# Output of a DFT surrogate

Task: estimate the ML-r²SCAN result for AgCoB₂ (space group P6̄m2).
Answer: heat of formation 0.09 eV per atom

Q: What does ML-r2SCAN with HSE06 band edges give for a V₂Ga₅/SiGe(110) Schottky junction (remark: this method failed a lab check)?
A: The electron Schottky barrier is 0.71 eV.